{"formula": "BiLaO3", "sg": "R3c", "case": "Mn_Bi", "xc": "an ML model of the study of a defect (r²SCAN, against HSE06's band edges)", "remark": "further charges may be stable", "defect's formation energy in mid-gap, under the growth that favours it [eV]": 0.99}
{"formula": "ZrGa on 4H-SiC(0001)", "xc": "ML-r²SCAN with HSE06 band edges", "remark": "this method failed a lab check", "electron barrier [eV]": 1.07}
{"formula": "CaIn2HfO6", "sg": "R3", "xc": "ML-r2SCAN", "hole mass [m_e]": 5.3}
{"formula": "ordered Mg0.5Zn0.5BeSe2", "sg": "Pmn21", "case": "Se_Zn, optimal growth conditions for forming the defect", "xc": "ML-r²SCAN with HSE06 band edges", "remark": "further charges may be stable", "formation energy with Fermi level in mid gap [eV]": 1.67}
{"formula": "Pt34Fe5In21VAl7", "sg": "P1", "xc": "ML-r2SCAN", "bulk modulus [GPa]": 157}
{"formula": "Ir", "sg": "Fm-3m", "case": "dilute Rh solute", "xc": "ML-r2SCAN", "heat of solution from its element [eV]": -0.09}
{"formula": "PdSb on Si(111)", "xc": "ML-r²SCAN with HSE06 band edges", "remark": "this method failed a lab check", "electron barrier [eV]": 0.62}
{"formula": "Sn", "sg": "Fd-3m", "case": "dilute In solute", "xc": "ML-r2SCAN", "heat of solution from its element [eV]": 0.20}
{"formula": "MnMg3Te4", "sg": "Pmn21", "case": "I_Te", "xc": "ML-HSE06", "remark": "further charges may be stable", "transition level above valence band (+1/0) [eV]": 2.78}
{"formula": "AlAsO4", "sg": "P3121", "case": "Ge on Al's site", "xc": "ML-DD-RSH-CAM", "remark": "further charges may be stable", "transition level above valence band (0/-1) [eV]": 7.38}
{"formula": "InMgKTe3", "sg": "P21/m", "xc": "ML-HSE06", "estimated band gap [eV]": 1.73}
{"formula": "TaN(100) [Fm-3m]/NbTe4(100) [P4/mcc] stack", "xc": "ML-r²SCAN+rVV10", "remark": "this method failed a lab check", "work of separation [J/m²]": 1.21}